Machine-learning estimates, not calculations

monoclinic HfO2 (space group P21/c), Cu–C complex (Cu_i–C_Hf) by surrogate HSE06 hybrid DFT => binding energy (C_Hf^× + Cu_i^• ⇌ (C_Hf-Cu_i)^•, > 0 is attractive) 1.63 eV
wurtzite AlN (space group P63mc), Ge–C complex (Ge_Al–C_Al) by ML-HSE06 hybrid DFT => binding energy (C_Al′ + Ge_Al^• ⇌ (C_Al-Ge_Al)^×, > 0 is attractive) 1.01 eV
zinc-blende SiC, S–Be complex (S_C–Be_C) by estimated HSE06 hybrid DFT => binding energy (Be_C^× + S_C^•• ⇌ (Be_C-S_C)^••, > 0 is attractive) 0.53 eV
h-BN (space group P63/mmc), Zr on B's site next to interstitial Fe by ML-predicted HSE06 hybrid DFT (remark: shallow levels aren't counted) => (0/1−) charge transition level above the VBM 4.14 eV